Surrogate-model predictions

- wurtzite GaN (No. 186), Zn_{Ga}–Mn_{Ga}: ML-HSE06 (remark: shallow levels aren't counted) donor level (1+/0) above E_v 0.86 eV
- cubic O3Y2 (No. 206), O_{Y}–In_{Y}: ML-HSE06 binding energy of the complex ((In_{Y}–O_{Y})^0 formed from In_{Y}^0 + O_{Y}^0, isolated defects minus complex) 0.43 eV
- alpha-quartz O2Si, Si_{i}–Y_{Si}: estimated HSE06 (remark: shallow levels aren't counted) triple donor level (3+/2+) above E_v 0.21 eV
- wurtzite OZn (No. 186), Si_{O}–N_{O}: estimated HSE06 (remark: shallow levels aren't counted) transition level (4+/3+) above E_v 0.15 eV
- cubic In2O3 (No. 206), Mn_{i} migration, bixbyite, q=+4: ML-estimated r2SCAN migration barrier 1.32 eV
- monoclinic HfO2 (No. 14), Cu_{i}–Ni_{Hf}: ML-HSE06 binding energy of the complex ((Ni_{Hf}–Cu_{i})^4- formed from Ni_{Hf}^3- + Cu_{i}^1-, isolated defects minus complex) 0.57 eV
- HfSiO4 (I41/amd), Fe on Si's site next to S on O's site: ML-predicted HSE06 binding energy of the complex ((Fe_{Si}–S_{O})^4+ formed from Fe_{Si}^2+ + S_{O}^2+, isolated defects minus complex) 2.1 eV
- α-quartz GeO2 (No. 152), Zr_{Ge}–N_{O}: surrogate HSE06 binding energy of the complex ((N_{O}–Zr_{Ge})^3+ formed from N_{O}^2+ + Zr_{Ge}^1+, isolated defects minus complex) 1.04 eV
- Al2O3 (C2/m), C migration by the interstitial mechanism, θ-phase, charge 0: ML-predicted r2SCAN migration barrier 1.53 eV
- cubic InP (No. 216), Li_{i}–Re_{In}: ML-HSE06 (remark: shallow levels aren't counted) double donor level (2+/1+) above E_v 0.66 eV
- zinc-blende SZn, V_{S}–Ge_{Zn}: estimated HSE06 binding energy of the complex ((Ge_{Zn}–V_{S})^0 formed from Ge_{Zn}^0 + V_{S}^0, isolated defects minus complex) 1.23 eV
- anatase O2Ti, W_{Ti}–As_{Ti}: estimated HSE06 binding energy of the complex (n-type limit, E_F = E_c, isolated defects minus complex) 0.15 eV
- periclase (MgO), vanadium interstitial next to a Mg-site vacancy: ML-estimated HSE06 binding energy of the complex ((V_{Mg}–vanadium_{i})^0 formed from V_{Mg}^2- + vanadium_{i}^2+, isolated defects minus complex) 3.17 eV
- zinc-blende CSi, Ba_{C}–Al_{Si}: ML-predicted HSE06 binding energy of the complex ((Al_{Si}–Ba_{C})^2+ formed from Al_{Si}^0 + Ba_{C}^2+, isolated defects minus complex) 1.51 eV
- β-N4Si3, Sc_{Si}–O_{N}: ML-predicted HSE06 (remark: shallow levels aren't counted) transition level (0/2−) above E_v 4.72 eV
- zinc-blende AlAs, Co_{i}–C_{i}: surrogate HSE06 binding energy of the complex (n-type limit, E_F = E_c, isolated defects minus complex) 1.48 eV
- cubic BAs (F-43m), Na on B's site next to Si on B's site: surrogate HSE06 (remark: shallow levels aren't counted) donor level (1+/0) above E_v 0.41 eV
- rutile O2Sn (No. 136), Ta_{Sn}–As_{O}: estimated HSE06 (remark: shallow levels aren't counted) donor level (1+/0) above E_v 1.72 eV
- wurtzite BeO (P63mc), Ba on Be's site next to a vacancy of O: ML-predicted HSE06 binding energy of the complex (p-type limit, E_F = E_v, isolated defects minus complex) 2.12 eV
- cubic O3Sc2 (No. 206), H_{i}–Re_{Sc}: ML-estimated HSE06 (remark: shallow levels aren't counted) transition level (4+/3+) above E_v 1.1 eV
- CuAu-I ordered As2GaIn, S_{As}–Al_{Ga}, chemically ordered alloy: ML-estimated HSE06 binding energy of the complex ((Al_{Ga}–S_{As})^1+ formed from Al_{Ga}^0 + S_{As}^1+, isolated defects minus complex) 0.07 eV
- fluorite CeO2, Mg_{Ce}–In_{Ce}: ML-predicted HSE06 binding energy of the complex ((In_{Ce}–Mg_{Ce})^1+ formed from In_{Ce}^0 + Mg_{Ce}^1+, isolated defects minus complex) 0.94 eV
- hexagonal BN, P_{B}–O_{N}: ML-predicted HSE06 binding energy of the complex (n-type limit, E_F = E_c, isolated defects minus complex) 3.72 eV
- m-O2Zr, Sc_{Zr}–S_{O}: ML-HSE06 binding energy of the complex ((S_{O}–Sc_{Zr})^1+ formed from S_{O}^2+ + Sc_{Zr}^1-, isolated defects minus complex) 0.87 eV